{"compound": "SrAu₃Sb₂", "space_group": "C2/m", "method": "ML-r2SCAN", "lowest plasma frequency [eV]": 2.01}
{"compound": "Ba₆Ga₁₈NiPt₂", "space_group": "P3̄m1", "method": "ML-r²SCAN+rVV10", "lowest plasma frequency [eV]": 2.58}
{"compound": "Ce₃SnN₃", "space_group": "C2/m", "method": "ML-r2SCAN", "lowest plasma frequency [eV]": 0.63}
{"compound": "CaGeGa", "space_group": "Pnma", "method": "ML-r2SCAN", "lowest plasma frequency [eV]": 2.84}
{"compound": "Zn₁₁Mo₂Ir₃Au", "space_group": "P2/m", "method": "ML-r2SCAN", "lowest plasma frequency [eV]": 2.28}
{"compound": "Mo4In5Pt4", "space_group": "P2/c", "method": "ML-r2SCAN", "lowest plasma frequency [eV]": 1.82}
{"compound": "Y2Pt3GaSb4", "space_group": "P-4m2", "method": "ML-r2SCAN", "lowest plasma frequency [eV]": 1.93}
{"compound": "Ca2Ga7V", "space_group": "P-4m2", "method": "ML-r2SCAN", "lowest plasma frequency [eV]": 1.51}
{"compound": "Ni3IrPd2Pt2", "space_group": "Cmmm", "method": "ML-r2SCAN", "lowest plasma frequency [eV]": 4.19}
{"compound": "LaAu2Sc", "space_group": "R-3", "method": "ML-r2SCAN", "lowest plasma frequency [eV]": 2.25}
{"compound": "La₂Si₂Ge", "space_group": "Cmcm", "method": "ML-r2SCAN", "lowest plasma frequency [eV]": 2.27}
{"compound": "Y₃RuZn₂", "space_group": "Cmmm", "method": "ML-r2SCAN", "lowest plasma frequency [eV]": 3.21}
{"compound": "Au₃Co₃S₈", "space_group": "R3̄m", "method": "ML-r2SCAN", "lowest plasma frequency [eV]": 1.90}
{"compound": "PdAu₂Sn₄", "space_group": "C2/m", "method": "ML-r2SCAN", "lowest plasma frequency [eV]": 4.99}
{"compound": "Zr4ZnTlC2", "space_group": "C2/m", "method": "ML-r2SCAN", "lowest plasma frequency [eV]": 1.92}
{"compound": "YHf₃Ni₂", "space_group": "P6̄2m", "method": "ML-r2SCAN", "lowest plasma frequency [eV]": 1.90}